ML-r2SCAN+rVV10 predicts that I41/amd BaCu2O2(001) on Cmme Pb2OClF(010) has a minimum interfacial distance of 2.19 Å.

ML-r2SCAN+rVV10 gives R-3m RbNdO2(0001)/R-3c GaF3(01-12) a minimum interfacial distance of 2.85 Å.

ML-r2SCAN+rVV10 gives C2/m Hf2Te(100)/Pm-3m Ca3BiN(110) a minimum interfacial distance of 2.28 Å.

ML-r2SCAN+rVV10 predicts that Fd-3m C(100) on Ibam Ba2ZnBi2(010) has a minimum interfacial distance of 2.47 Å.

ML-r2SCAN+rVV10 predicts that Fm-3m RbF(100)/Ia-3 AgSbF6(110) has a minimum interfacial distance of 2.17 Å.

ML-r2SCAN+rVV10 predicts that P6_3/mmc Ti2AlN(0001)/Pbcn FeAl3Si2(001) has a minimum interfacial distance of 2.50 Å.

ML-r2SCAN+rVV10 gives P6_3/mmc Pt2Si3(10-10)/Pm-3m NiAl(110) a minimum interfacial distance of 2.24 Å.

ML-r2SCAN+rVV10 predicts that R-3 Mo3Te4(10-11)/Fm-3m PrH2(111) has a minimum interfacial distance of 2.58 Å.

ML-r2SCAN+rVV10 gives Pm-3m Ni3Ge(110)/F-43m YNiSb(100) a minimum interfacial distance of 2.34 Å.

ML-r2SCAN+rVV10 predicts that Im-3m Fe(100)/P-31m SrSb2O6(10-11) has a minimum interfacial distance of 1.86 Å.

ML-r2SCAN+rVV10 gives P42/mnm TaO2(110) on P63/mmc Sc2O2S(0001) a minimum interfacial distance of 1.94 Å.

ML-r2SCAN+rVV10 predicts that P42/mnm MnF2(101) on R-3c Al2O3(0001) has a minimum interfacial distance of 1.74 Å.

ML-r2SCAN+rVV10 gives P6/mmm TiB2(10-12)/Pm-3m BaSnO3(100) a minimum interfacial distance of 1.71 Å.

ML-r2SCAN+rVV10 predicts that Pm-3m YB6(111)/P-3m1 CaMg2N2(0001) has a minimum interfacial distance of 1.54 Å.

ML-r2SCAN+rVV10 gives Ibam Ba2ZnAs2(010)/R-3m CdCN2(01-12) a minimum interfacial distance of 2.77 Å.

ML-r2SCAN+rVV10 predicts that I4/mmm Pt2Si(101)/P4/nmm SnO(001) has a minimum interfacial distance of 2.67 Å.

ML-r2SCAN+rVV10 predicts that P4_2/mnm SnO2(110)/P-4m2 AlInP2(112) [zincblende (110)] has a minimum interfacial distance of 1.71 Å.

ML-r2SCAN+rVV10 gives R-3m RbErO2(0001)/P4_2/nmc ZrO2(001) a minimum interfacial distance of 3.16 Å.

ML-r2SCAN+rVV10 predicts that Fm-3m Co2FeAl(100)/Pnma GeSe(100) has a minimum interfacial distance of 2.31 Å.

ML-r2SCAN+rVV10 predicts that Pm-3m NdHg(111)/Fm-3m PbTe(111), coincidence cell 3 has a minimum interfacial distance of 3.00 Å.

ML-r2SCAN+rVV10 gives Fm-3m Al(100)/P6_3/mmc Al5C3N(0001) a minimum interfacial distance of 2.21 Å.

ML-r2SCAN+rVV10 gives Fm-3m Cu(100)/I4/mmm Na3PaF8(001) a minimum interfacial distance of 2.35 Å.

ML-r2SCAN+rVV10 predicts that I4_1/a ZrGeO4(103)/Im-3m W(100), coincidence cell 3 has a minimum interfacial distance of 1.98 Å.

ML-r2SCAN+rVV10 predicts that P6_3/mmc Ti2AlC(0001)/R-3m Ba3P2O8(01-15) has a minimum interfacial distance of 2.09 Å.